# ML estimates

Y-doped Au at 650 K | ML-DFT-r2SCAN | Gibbs energy of GB segregation -0.42 eV